According to ML-r2SCAN+rVV10, the VNi2Te3 homobilayer (remark: this method failed a lab check) has a separation work of 0.357 J/m2.
According to ML-r2SCAN+rVV10, bilayer SrI2 (remark: this method failed a lab check) has a separation work of 0.180 J/m2.
At the ML-r2SCAN+rVV10 level, bilayer ZrI2 (remark: this method failed a lab check) shows a separation work of 0.250 J/m2.
According to ML-r2SCAN+rVV10, the TiVTe4 homobilayer (remark: this method failed a lab check) has a separation work of 0.362 J/m2.
According to ML-r2SCAN+rVV10, the TaCd2Se3 homobilayer (remark: this method failed a lab check) has a separation work of 0.329 J/m2.
At the ML-r2SCAN+rVV10 level, the LuNi2S3 homobilayer (remark: this method failed a lab check) shows a separation work of 0.394 J/m2.
At the ML-r2SCAN+rVV10 level, the AuCo2S2 homobilayer (remark: this method failed a lab check) shows a separation work of 0.441 J/m2.
At the ML-r2SCAN+rVV10 level, the ZnAs2O4 homobilayer (remark: this method failed a lab check) shows a separation work of 0.353 J/m2.
At the ML-r2SCAN+rVV10 level, the TaSnTe3 homobilayer (remark: this method failed a lab check) shows a separation work of 0.333 J/m2.
According to ML-r2SCAN+rVV10, bilayer Bi2NbO5(OH) (remark: this method failed a lab check) has a separation work of 0.499 J/m2.
According to ML-r2SCAN+rVV10, bilayer V2Te3 (remark: this method failed a lab check) has a separation work of 0.343 J/m2.
At the ML-r2SCAN+rVV10 level, the YGaI homobilayer (remark: this method failed a lab check) shows a separation work of 0.236 J/m2.
According to ML-r2SCAN+rVV10, the Cr3Te4 homobilayer (remark: this method failed a lab check) has a separation work of 0.390 J/m2.
According to ML-r2SCAN+rVV10, bilayer LiZrP2Se6 (remark: this method failed a lab check) has a separation work of 0.251 J/m2.
According to ML-r2SCAN+rVV10, the KC2H3O3 homobilayer (remark: this method failed a lab check) has a separation work of 0.223 J/m2.
At the ML-r2SCAN+rVV10 level, the SrHI homobilayer (remark: this method failed a lab check) shows a separation work of 0.251 J/m2.
According to ML-r2SCAN+rVV10, the AgI homobilayer (remark: this method failed a lab check) has a separation work of 0.240 J/m2.
According to ML-r2SCAN+rVV10, the Na2Hf(OH)6 homobilayer (remark: this method failed a lab check) has a separation work of 0.456 J/m2.
At the ML-r2SCAN+rVV10 level, the LuHSe homobilayer (remark: this method failed a lab check) shows a separation work of 0.430 J/m2.
According to ML-r2SCAN+rVV10, the CrPS4 homobilayer (remark: this method failed a lab check) has a separation work of 0.254 J/m2.
According to ML-r2SCAN+rVV10, the FeI3 homobilayer (remark: this method failed a lab check) has a separation work of 0.215 J/m2.
According to ML-r2SCAN+rVV10, the Ag2Br(OH)3 homobilayer (remark: this method failed a lab check) has a separation work of 0.507 J/m2.
According to ML-r2SCAN+rVV10, the MoCu2Se4 homobilayer (remark: this method failed a lab check) has a separation work of 0.316 J/m2.
At the ML-r2SCAN+rVV10 level, bilayer ZrSeS (remark: this method failed a lab check) shows a separation work of 0.278 J/m2.
At the ML-r2SCAN+rVV10 level, bilayer TiVSe4 (remark: this method failed a lab check) shows a separation work of 0.349 J/m2.
According to ML-r2SCAN+rVV10, the WFeCl5 homobilayer (remark: this method failed a lab check) has a separation work of 0.214 J/m2.
At the ML-r2SCAN+rVV10 level, the Ti2SbTe2 homobilayer (remark: this method failed a lab check) shows a separation work of 0.382 J/m2.
At the ML-r2SCAN+rVV10 level, the Nb2HfSe7 homobilayer (remark: this method failed a lab check) shows a separation work of 0.331 J/m2.
According to ML-r2SCAN+rVV10, bilayer CdSO3(H2O) (remark: this method failed a lab check) has a separation work of 0.349 J/m2.
According to ML-r2SCAN+rVV10, bilayer La2GeI2 (space group 166) (remark: this method failed a lab check) has a separation work of 0.197 J/m2.
According to ML-r2SCAN+rVV10, bilayer AlGeTe (remark: this method failed a lab check) has a separation work of 0.241 J/m2.
At the ML-r2SCAN+rVV10 level, the WNiTeO6 homobilayer (remark: this method failed a lab check) shows a separation work of 0.523 J/m2.